Crystal & Symmetry & Functional & Incompressibility [GPa] \\
\hline
Mn2VO9 & P21, #4 & ML-DFT (r2SCAN) & 18.6 \\